Rough figures, taken from calculations and perturbed at random

A N atom occupying an O site paired with substitutional Sn on the Hf sublattice in monoclinic HfO2 [P21/c] was studied in approximate HSE06, where its +4/+2 transition level relative to the CBM (downward) equals 4.71 eV.